Neural-network predictions

We ran ML-r2SCAN on La6RhAl in I4/mmm, tetragonal and found that its E-modulus is 41.0 GPa. When MgCN2 in I-42d is calculated with ML-r2SCAN, the E-modulus is 48.1 GPa. We ran ML-r2SCAN on BeTl2Zn4ReO10 in I4/m, tetragonal and found that its E-modulus is 89 GPa. We ran ML-r²SCAN+rVV10 on Mg5In2Te4S4O8 in Imma, orthorhombic and found that its E-modulus is 77 GPa.